ML estimates for materials that may not exist:

Crystal  Symmetry  Case  Functional  Defect formation energy [eV]
BaRh₂SiAs  Cmcm  neutral As vacancy defect (VAs), at the As-rich extreme  ML-DFT (r2SCAN)  3.22
CdZnAsP  P2₁2₁2₁  neutral Zn vacancy defect (VZn), at the Zn-rich extreme  ML-DFT (r2SCAN)  1.59
Sr₂AsCl  R-3m  neutral Cl vacancy defect (VCl), at the Cl-rich extreme  ML-r2SCANh  4.76
Bi2WO6  P2/c  neutral W vacancy, W-rich  ML-DFT (r2SCAN)  13.39
Ir₂TaMo₃N₃  R3m  neutral Ir vacancy defect (VIr), at the Ir-rich extreme  ML-DFT (r2SCAN)  1.20
Li₂ZnSn₃O₈  R-3m  neutral O vacancy defect (VO), at the O-rich extreme  ML-r2SCAN+U  4.30
NbPdTe5  Pnma  neutral Nb vacancy, Nb-rich  ML-DFT (r2SCAN)  3.75
manganochromite (MnCr₂O₄)  -  neutral O vacancy defect (VO), at the O-rich extreme  ML-DFT (r2SCAN)  5.75